Output of a DFT surrogate for materials that may not exist (not simulated directly)

When HfIBr3 (space group Pmma) is calculated with ML-r²SCAN+rVV10, the CBM effective mass is 1.8 m_e. When Bi4SeS5 (space group R-3m) is calculated with ML-r²SCAN+rVV10, the CBM effective mass is 0.23 m_e. When Os2CaO6 (space group P-31m) is calculated with ML-r2SCAN, the CBM effective mass is 4 m_e. When Fe3B2O6 (space group Pnnm) is calculated with ML-r²SCAN+U, the CBM effective mass is 1.2 m_e. When PtCu6Y12CeRa2O33 (space group P-1) is calculated with ML-r²SCAN+U, the CBM effective mass is 16 m_e. When Sr2Ra2P2O (space group I4/mmm) is calculated with ML-r²SCAN+rVV10, the CBM effective mass is 0.27 m_e. When ScLaSr2O5 (space group P-421m) is calculated with ML-r2SCAN, the CBM effective mass is 0.9 m_e. We ran ML-r2SCAN on PbSr3O4 (space group C2/m) and found that its CBM effective mass is 0.5 m_e.